Surrogate-model predictions

Task: estimate the ML-estimated r2SCAN+rVV10 result for Pnma ZrGe(110) covered by Pm-3m LuMg(100).
Answer: W_sep 2.68 J/m2

Task: estimate the ML-estimated r2SCAN+rVV10 result for Fm-3m La(111) covered by Fm-3m Ir(100).
Answer: W_sep 4.7 J/m2

Task: estimate the ML-estimated r2SCAN+rVV10 result for F-43m ZnSe(110) covered by R-3m NaYS2(10-14).
Answer: W_sep 0.56 J/m2

Task: estimate the ML-estimated r2SCAN+rVV10 result for Pt3Sn(111) on top of LiTaO3(10−10) (remark: this method failed a lab check: a work of adhesion's change between two substrates).
Answer: W_sep 1 J/m2

Q: What does ML-estimated r2SCAN+rVV10 give for P63/mmc MoS2(0001) covered by R-3m Ba3P2O8(0001)?
A: The W_sep is 0.3 J/m2.

Q: What does ML-estimated r2SCAN+rVV10 give for Fd-3m Si(111) covered by Fm-3m Ca(110) (remark: this method failed a lab check: work of separation)?
A: The W_sep is 2.55 J/m2.

Task: estimate the ML-estimated r2SCAN+rVV10 result for Pm-3m ScAl3(100) covered by Cmcm CaAg(001).
Answer: W_sep 2.02 J/m2

Q: What does ML-estimated r2SCAN+rVV10 give for Pnma PrScO3(101) covered by P63mc MoN(10-10) (remark: this method failed a lab check: work of separation)?
A: The W_sep is 2.04 J/m2.

Q: What does ML-estimated r2SCAN+rVV10 give for C2/m Nb2Se(001) on Fm-3m NbN(100)?
A: The W_sep is 1.36 J/m2.

Q: What does ML-estimated r2SCAN+rVV10 give for Fdd2 PdF4(010) covered by P-6m2 TaN(10-10) (remark: this method failed a lab check: work of separation)?
A: The W_sep is 4.15 J/m2.

Q: What does ML-estimated r2SCAN+rVV10 give for Fd-3m LaPt2(111) covered by Pm-3m PrHg(111)?
A: The W_sep is 3.02 J/m2.

Q: What does ML-estimated r2SCAN+rVV10 give for I4/mmm Ba2PbO4(001) covered by Fd-3m ScNi2(100) (remark: this method failed a lab check: work of separation)?
A: The W_sep is 2.57 J/m2.

Q: What does ML-estimated r2SCAN+rVV10 give for R-3m Sr3V2O8(01-12) covered by Pnma PtGe(001) (remark: this method failed a lab check: work of separation)?
A: The W_sep is 0.97 J/m2.

Task: estimate the ML-estimated r2SCAN+rVV10 result for Im-3m K(100) on Pnma Sb2S3(100) (remark: this method failed a lab check: work of separation).
Answer: W_sep 0.76 J/m2

Q: What does ML-estimated r2SCAN+rVV10 give for Fm-3m LaH2(111) on I41md NbAs(001)?
A: The W_sep is 2.71 J/m2.

Q: What does ML-estimated r2SCAN+rVV10 give for Pm-3m Mg3NF3(100) covered by I4/mmm In(110) (remark: this method failed a lab check: work of separation)?
A: The W_sep is 0.46 J/m2.